Calculated results with some random noise added

monoclinic hafnia, migration of the N interstitial, triply positive
functional: approximate r2SCAN
migration barrier (within the (1 0 0) plane): 1.9 eV